Output of a DFT surrogate for possibly hypothetical materials (not simulated directly)

Q: What does ML-HSE06 on a learned potential's paths give for Mg migration by the vacancy mechanism in MgV2O6 (C2/m) (charge: 2, path: the easiest)?
A: The migration barrier is 0.97 eV.

Q: What does ML-r²SCAN give for Hf4VRu3 (Pmmm)?
A: The rigidity modulus is 97 GPa.

Task: estimate the ML-HSE result for Al3In3Ga4B6O24 (Pc).
Answer: estimated VBM–CBM gap 5.21 eV

Task: estimate the ML-r²SCAN result for CaIr4Al6 (Pmc2_1).
Answer: plasma frequency ωp 3.46 eV

Q: What does ML-r²SCANh give for Zr2Pt2AlBi (I-42d)?
A: The estimated VBM–CBM gap is 1.45 eV.

Task: estimate the ML-HSE result for Ba5AsN5 (C2/m).
Answer: estimated VBM–CBM gap 0.55 eV

Q: What does ML-RPBE give for the (10-11) surface of In3CrS6 (R3)?
A: The RPBE adsorption energy of H is 0.04 eV.

Q: What does ML-HSE give for Bi2TiO5 (C2/c)?
A: The estimated VBM–CBM gap is 3.90 eV.

Q: What does ML-r²SCAN+rVV10 with HSE06 band edges give for NaCl-type HoAs(100)/trigonal La2O3(01-11) (remark: this method failed a lab check; 4f levels left out)?
A: The Ec − EF at the interface is 1.94 eV.

Q: What does ML-r²SCAN give for CsNaLiAlO3 (Pbam)?
A: The rigidity modulus is 34.2 GPa.

Q: What does ML-r²SCAN+rVV10 with HSE06 band edges give for a rhombohedral BaTiO3(11-20)/cubic CsCl(110) junction?
A: The valence band offset ΔEv (positive if lower in CsCl) is 0.87 eV.

Q: What does ML-HSE give for AgPrGe (P-62m) (remark: 4f levels left out)?
A: The estimated VBM–CBM gap is 0.00 eV.

Task: estimate the ML-r²SCAN with HSE06 band edges result for F_O in gallia (C2/m) (at the chemical potential limit most favorable to the defect) (remark: further charges may be stable).
Answer: formation energy ΔEf with the Fermi level at the center of the bandgap -0.87 eV

Task: estimate the ML-r²SCAN result for crystalline PtTa in contact with a-HfO2 (remark: a learned potential made the glass).
Answer: unrelaxed W_sep 3.58 J m-2

Task: estimate the ML-r²SCAN+rVV10 result for the Cu(110)/ML α-In2Se3 (octahedral In down) junction.
Answer: unrelaxed work of adhesion 1.42 J m-2

Q: What does ML-r²SCAN+rVV10 give for cubic ZrN(100) on top of fcc Ni(110), coincidence cell 3 (remark: this method failed a lab check)?
A: The work of separation is 3.04 J m-2.